Machine-learning estimates, not calculations

crystal & symmetry & case & functional & remark & result \\
\hline
theta-Al2O3 & - & nearest-neighbor pair of P in place of one Al atom and Fe on the Al site & ML-predicted HSE06 & - & pair binding energy for a Fermi level at mid-gap 0.69 eV \\
zinc-blende GaAs & - & Na replacing a Ga atom next to Te in place of one As atom & estimated HSE06 & - & binding energy at E_F = the valence band's top 0.54 eV \\
β-Ga2O3 & - & extra Fe atom between lattice sites adjacent to P occupying one Ga site & estimated HSE06 & - & neutral complex dissociation energy 0.61 eV \\
4H-SiC & - & complex of interstitial Mn and an extra, interstitial O atom & ML-HSE06 & shallow levels aren't counted & transition level above valence band (+3/+2) 0.07 eV \\
wurtzite GaN & P63mc & single Hf atom replacing Ga directly beside the Cd-on-Ga substitution & ML-predicted HSE06 & shallow levels aren't counted & transition level above valence band (+1/0) 0.07 eV \\
monoclinic HfO2 & - & Ta_Hf-Cr_i pair & ML-HSE06 & - & charge-conserving binding energy for Ta_Hf(-1) + Cr_i(-1) → Ta_Hf–Cr_i(-2) 0.4 eV \\
silicon & - & first-neighbour pair formed by a single Ag atom replacing Si and a single Pd atom replacing Si & estimated HSE06 & shallow levels aren't counted & transition level above valence band (0/-1) 0.62 eV \\